Predictions of a model fitted to DFT for known or invented materials (not first-principles results):

Hg0.375Zn0.5Cd0.125Te/Cd0.8125Mg0.1875Se0.25Te0.75 interface, (001) orientation, at the in-plane lattice constant of CdTe; ML-HSE06 + SOC (remark: this method failed a lab check); hole barrier from the first layer into the second: 0.44 eV
InAs0.125P0.5625Sb0.3125/InAs0.25P0.4375Sb0.3125 interface, (001) orientation, at the in-plane lattice constant of InAs; ML-HSE06 + SOC (remark: this method failed a lab check); hole barrier from the first layer into the second: -0.04 eV